All results below come from a machine-learned surrogate that estimates what the named method would give; none is a calculation or measurement. Some random noise has been added.

Applied to an overlayer of Rh(111) on Al2O3(0001) (corundum structure) with H at 2.6 atoms per nm² at the buried interface (remark: this method failed a lab check: a work of adhesion's change between two substrates), estimated r2SCAN+rVV10 gives the work of separation as about 1.28 J/m2.
System: a substitutional As atom at an interface site in the WGe2/Si(111) stack (remark: an idealized interface); functional: estimated r2SCAN; interface segregation energy (referenced to the dopant inside the semiconductor, negative if the best interface site attracts it): -1.26 eV.
For reference, the estimated r2SCAN+rVV10 work of adhesion (energy per area to part the interface into relaxed surfaces, leaving the impurity where the energy is lower) for the Pd(001)-on-wolframite-type InTaO4(-111) interface carrying Mg at 2/3 monolayer coverage (remark: this method failed a lab check: a work of adhesion's change between two substrates) is about 2.21 J/m2.
Method: estimated r2SCAN; property: relaxed work of separation (impurity left on the energetically preferred surface); structure: the Pb(111)/Al-ended Ti2AlC(0001) (211 MAX structure) interface with 12.4 S atoms per square nanometre (remark: not checked against measurements); value: about 0.4 J/m².
When Mo on the Ge sublattice and Ru at an interstitial site side by side in Ge is treated with estimated HSE06, the neutral-pair binding energy is 2.1 eV.
Estimated HSE06 | an extra Sc atom between lattice sites with Al at a site normally held by Ge as its nearest neighbour in SiGe | pair dissociation energy (energy needed to split the neutral pair into isolated neutral defects) | 1.5 eV
Result for Sn on the La sublattice adjacent to a vacancy on the Al sublattice in LaAlO3, estimated HSE06 level, association energy (energy released on pairing, with all species neutral): about 3.8 eV.
